Properties predicted by machine learning for known or invented materials (not first-principles results).

Q: What does ML-HSE06 give for LiHg2GaTe4 (I-42m, no. 121)?
A: The estimated electronic band gap is 1.2 eV.

Task: estimate the ML-HSE06 result for Tl2CdCl4 (C2/m, no. 12).
Answer: estimated electronic band gap 4.0 eV

Q: What does ML-HSE06 give for ZnFe6O12 (Cc, no. 9)?
A: The estimated electronic band gap is 1.2 eV.

Task: estimate the ML-HSE06 result for LaCuSbO (P4/nmm, no. 129).
Answer: estimated electronic band gap 0.0 eV

Task: estimate the ML-HSE06 result for In8CP7S31F (P1, no. 1).
Answer: estimated electronic band gap 2.9 eV

Task: estimate the ML-HSE06 result for CeYAs2 (P2/c).
Answer: estimated electronic band gap 0.0 eV

Q: What does ML-HSE06 give for BaSrAgBi (F-43m, no. 216)?
A: The estimated electronic band gap is 0.3 eV.

Q: What does ML-HSE06 give for K2CoSb2S7 (P63/mmc)?
A: The estimated electronic band gap is 1.4 eV.

Q: What does ML-DD-RSH-CAM with spin-orbit coupling give for Tl2HgS2 (C2/m, no. 12)?
A: The estimated electronic band gap is 1.6 eV.

Task: estimate the ML-HSE06 result for Pa3Ti4O12 (Im-3, no. 204).
Answer: estimated electronic band gap 0.0 eV

Q: What does ML-HSE06 give for Y2AlSi (P3112)?
A: The estimated electronic band gap is 0.0 eV.

Q: What does ML-HSE06 give for TlGa11As12 (P3m1, no. 156)?
A: The estimated electronic band gap is 0.9 eV.

Q: What does ML-HSE06 give for Mg3VBr8 (R-3m, no. 166)?
A: The estimated electronic band gap is 4.2 eV.

Q: What does ML-HSE06 give for Ba8N2S (C2/m)?
A: The estimated electronic band gap is 0.0 eV.

Q: What does ML-HSE06 give for Mg11Cu3AgSn2Sb2C4 (I-4c2)?
A: The estimated electronic band gap is 0.0 eV.

Q: What does an ML model of an optimally tuned hybrid with spin-orbit coupling give for Zn2Cu3Si2AgS8 (P-1, no. 2)?
A: The estimated electronic band gap is 3.0 eV.